Estimates for ideal, clean interfaces

Q: What does estimated r2SCAN+rVV10 give for Imm2 Cu2SnTe3(010) on I-43m Pd16S7(110)?
A: The work of separation is 1.56 J/m^2.